Machine-learning estimates, not calculations

estimated r2SCAN+rVV10 run on TiGe2(111) covered by Ti2O(10-10) finished: work of separation W_sep = 3.67 J/m2
estimated r2SCAN+rVV10 run on AuSn4(001) covered by HfRu(110) finished: work of separation W_sep = 2.52 J/m2
estimated r2SCAN+rVV10 run on R-3 Ba2BiSbO6(0001) on R-3m Al4C3(0001) finished: work of separation W_sep = 0.73 J/m2
estimated r2SCAN+rVV10 run on P6/mmm NbB2(10-11) on Pm-3m FeRh(110) finished: work of separation W_sep = 4.09 J/m2
estimated r2SCAN+rVV10 run on LaPd3(110) covered by Nb3Te4(10-10) finished: work of separation W_sep = 1.95 J/m2
estimated r2SCAN+rVV10 run on CuS2(110) covered by Ru(10-10) finished: work of separation W_sep = 3.43 J/m2
estimated r2SCAN+rVV10 run on IrO2(101) covered by Ti(10-11) finished: work of separation W_sep = 6.7 J/m2
estimated r2SCAN+rVV10 run on P21/c Pb2O3(100) on P21/m HfSe3(001) finished: work of separation W_sep = 0.36 J/m2
estimated r2SCAN+rVV10 run on K(110) in contact with Na2O(110) (remark: this method failed a lab check: a work of adhesion's change between two substrates) finished: work of separation W_sep = 0.46 J/m2
estimated r2SCAN+rVV10 run on Ga(010) in contact with HfSiO4(101) (remark: this method failed a lab check: a work of adhesion's change between two substrates) finished: work of separation W_sep = 1.09 J/m2
estimated r2SCAN+rVV10 run on Ac2O3(0001) covered by YGe3(001) (remark: this method failed a lab check: work of separation) finished: work of separation W_sep = 1.47 J/m2
estimated r2SCAN+rVV10 run on Ru7B3(10-10) covered by TiSb2(110) finished: work of separation W_sep = 3.52 J/m2
estimated r2SCAN+rVV10 run on SrPd5(0001) covered by FeSn(10-10) finished: work of separation W_sep = 3.23 J/m2
estimated r2SCAN+rVV10 run on Ni(111) in contact with ZrSi(111) (remark: this method has passed no lab check, and failed one on pairs that react) finished: work of separation W_sep = 3.78 J/m2
estimated r2SCAN+rVV10 run on P42/mnm MgF2(100) on P21/m ZrS3(001) finished: work of separation W_sep = 0.18 J/m2
estimated r2SCAN+rVV10 run on Mo5Si3(101) covered by Cu2GeTe3(121) finished: work of separation W_sep = 2.62 J/m2
estimated r2SCAN+rVV10 run on I4/m Nb4N5(001) on P42/mmc PtS(101) (remark: this method failed a lab check: work of separation) finished: work of separation W_sep = 1.72 J/m2
estimated r2SCAN+rVV10 run on ZrSi2(001) covered by NiSi2(111) finished: work of separation W_sep = 2.2 J/m2
estimated r2SCAN+rVV10 run on SrMg2Bi2(10-11) covered by SrCaSi(100) finished: work of separation W_sep = 0.98 J/m2
estimated r2SCAN+rVV10 run on W(110) in contact with Mo2N(100) (remark: this method has passed no lab check, and failed one on pairs that react) finished: work of separation W_sep = 4.47 J/m2
estimated r2SCAN+rVV10 run on AlPO4(0001) covered by NbIr(101) (remark: this method failed a lab check: work of separation) finished: work of separation W_sep = 2.1 J/m2
estimated r2SCAN+rVV10 run on Fm-3m YH2(111) on Fd-3m YNi2(111) finished: work of separation W_sep = 1.97 J/m2
estimated r2SCAN+rVV10 run on PbF2(111) covered by CoGa(110) (remark: this method failed a lab check: work of separation) finished: work of separation W_sep = 0.65 J/m2
estimated r2SCAN+rVV10 run on Ge2ON2(110) covered by Ir(111) (remark: this method failed a lab check: work of separation) finished: work of separation W_sep = 2.17 J/m2